Learned estimates of DFT results:

We ran ML-r²SCAN+rVV10 on Sr3La2Te2S4 [R-3m] (at 300 K) and found that its phonon frequency below which 90% of the heat is carried is 106 1/cm.